# Learned estimates of DFT results (not first-principles results)

ML-r2SCAN+rVV10 gives amorphous Si64K14Hf13Ti9 oxide (remark: a learned potential made the glass) a mass density of 3.1 g cm⁻³.
ML-HSE06+SOC gives the In$_{0.3125}$Ga$_{0.6875}$As$_{0.25}$Sb$_{0.75}$–AlSb heterointerface, pseudomorphic on GaAs$_{0.375}$Sb$_{0.625}$(001) (remark: this method failed a lab check) a valence band discontinuity ΔE$_{v}$ (positive if higher in In$_{0.3125}$Ga$_{0.6875}$As$_{0.25}$Sb$_{0.75}$) of 0.3 eV.
ML-r2SCAN+rVV10 predicts that a (11-26)-oriented surface of Nb$_{8}$Si$_{32}$TaTi$_{7}$ (space group R-3m, rhombohedral) has a surface formation energy of 2.2 J m-2.
ML-r2SCAN gives a (102)-oriented surface of MgNiO$_{4}$Zn$_{2}$ (space group I-42m, tetragonal) a surface formation energy of 1.3 J m-2.
ML-r2SCAN+rVV10 with HSE06 band edges predicts that GeTe (11-20) (R3m) grown on Ag$_{2}$BaGeS$_{4}$ (001) (I-42m) has a valence band discontinuity ΔE$_{v}$ (positive if higher in GeTe) of 0.8 eV.
ML-r2SCAN+rVV10 gives monolayer SnO on ZrSiTe an unrelaxed W$_{sep}$ of 0.4 J m-2.
ML-r2SCAN+rVV10 with HSE06 band edges predicts that substitutional magnesium on the scandium site (Mg$_{\mathrm{Sc}}$) in InScTe$_{3}$ (space group Cmc2$_{1}$, orthorhombic) (in the growth environment that most promotes this defect) (remark: further charges may be stable) has a defect formation energy at mid-gap of 0.1 eV.
ML-r2SCAN predicts that Al$_{3}$Au$_{4}$Ca$_{2}$ (space group C2/m, monoclinic) has a predicted band gap E$_{g}$ of 0.0 eV.
ML-r2SCAN with HSE06's shift gives glassy S$_{0.61}$Zn$_{0.28}$Te$_{0.11}$ (remark: a learned potential made the glass; this method failed a lab check) a predicted Tauc optical gap of 1.6 eV.
ML-r2SCAN+rVV10 predicts that amorphous Si63La16Ti15Zr6 oxide (remark: a learned potential made the glass) has a Young's modulus of elasticity of 72 GPa.
ML-r2SCAN gives the (101) surface of MgAl2SiP4 (space group I-42m) an ionization potential of 5.4 eV.
ML-r2SCAN+D4 gives a (130)-oriented surface of BiO$_{3}$Sr (space group P4$_{2}$/n, tetragonal) an ionization potential of 4.9 eV.
ML-r2SCAN+rVV10 predicts that Bi and Se on each other's sites in BiGeSe3 (space group P-31m) (charge: 0) has a total energy change on exchanging the positions of two nearby atoms of 2.3 eV.
ML-r2SCAN with HSE06 band edges gives the oxygen vacancy (V$_{\mathrm{O}}$) in lanthanum pyrosilicate (space group Fd-3m, cubic) (in the growth environment that most promotes this defect) (remark: further charges may be stable) a defect formation energy at mid-gap of -0.6 eV.
ML-r2SCAN predicts that Hf$_{2}$Mg$_{3}$S$_{7}$ (space group P-1, triclinic) has a predicted band gap E$_{g}$ of 1.8 eV.
ML-r2SCAN gives a (001)-oriented surface of GaO$_{5}$Ra$_{2}$Sc (space group Pnma, orthorhombic) an ionization potential of 4.7 eV.
ML-r2SCAN predicts that Co$_{7}$In$_{12}$La$_{2}$ (space group P-6, hexagonal) has a predicted band gap E$_{g}$ of 0.0 eV.
ML-r2SCAN+rVV10 gives P-3m1 HfTe2(0001) on Pnma SrH2(100) (remark: this method failed a lab check) a work of separation W$_{sep}$ of 0.3 J m-2.
ML-HSE06+SOC predicts that the Al$_{0.6875}$Ga$_{0.3125}$As$_{0.1875}$Sb$_{0.8125}$–In$_{0.4375}$Al$_{0.5625}$As$_{0.875}$Sb$_{0.125}$ heterointerface, pseudomorphic on InAs$_{0.6875}$P$_{0.3125}$(110) (remark: this method failed a lab check) has a conduction band discontinuity ΔE$_{c}$ (positive if higher in In$_{0.4375}$Al$_{0.5625}$As$_{0.875}$Sb$_{0.125}$) of -0.7 eV.
ML-r2SCAN predicts that a (20-21)-oriented surface of HgO$_{8}$Re$_{2}$ (space group P-3m1, trigonal) has an ionization potential of 8.7 eV.
ML-r2SCAN gives the crystalline W$_{3}$Pt–a-ZrO$_{2}$ interface (remark: a learned potential made the glass; this method failed a lab check) an effective work function (EWF) of 4.2 eV.
ML-HSE06 predicts that substitutional nitrogen on the oxygen site (N$_{\mathrm{O}}$) in hexagonal dysprosium sesquioxide (remark: further charges may be stable; 4f levels left out) has a (0/−) acceptor level above the valence band of 2.1 eV.
ML-HSE06+SOC predicts that the In$_{x}$Ga$_{1-x}$As (x = 0.5625)–GaAs$_{1-x}$Sb$_{x}$ (x = 0.6875) heterointerface, pseudomorphic on AlP$_{0.25}$Sb$_{0.75}$(001) (remark: this method failed a lab check) has a valence band discontinuity ΔE$_{v}$ (positive if higher in In$_{0.5625}$Ga$_{0.4375}$As) of -0.4 eV.
an ML model of a learned potential gives amorphous Ge19As23Sb14S44 a mass density of 3.8 g cm⁻³.
ML-r2SCAN predicts that a (0001)-oriented surface of AlOThV (space group P-6m2, hexagonal) has a surface formation energy of 1.4 J m-2.
ML-RPBE predicts that a (001)-oriented surface of Ga$_{2}$Te$_{3}$Tl (space group Immm, orthorhombic) has a surface formation energy of 0.0 J m-2.
ML-r2SCAN predicts that glassy aluminum zirconium scandium oxynitride (Al$_{0.53}$Zr$_{0.36}$Sc$_{0.11}$O$_{1.16}$N$_{0.347}$) (remark: a learned potential made the glass) has an ε(0) of 17.
ML-r2SCAN+D3 predicts that glassy Te$_{0.62}$As$_{0.23}$Si$_{0.15}$ (remark: a learned potential made the glass) has a formation energy per atom of 0.1 eV atom⁻¹.
ML-r2SCAN+rVV10 with HSE06 band edges predicts that the sulfur vacancy (V$_{\mathrm{S}}$) in Au$_{3}$S$_{3}$Y (space group Pbcm, orthorhombic) (in the growth environment that most promotes this defect) (remark: further charges may be stable) has a defect formation energy at mid-gap of 1.6 eV.
ML-r2SCAN+rVV10 with HSE06 band edges gives BeF$_{2}$ (10-11) (P3$_{1}$21) grown on Al$_{2}$O$_{3}$ (11-23) (R-3c) a valence band discontinuity ΔE$_{v}$ (positive if higher in BeF$_{2}$) of -3.3 eV.
ML-HSE06 gives substitutional oxygen on the nitrogen site (O$_{\mathrm{N}}$) in yttrium cyanamide (space group R-3c, rhombohedral) (remark: further charges may be stable) a (0/−) acceptor level above the valence band of 3.4 eV.
ML-r2SCAN predicts that a (112)-oriented surface of MoTa$_{3}$ (space group Immm, orthorhombic) has a surface formation energy of 2.8 J m-2.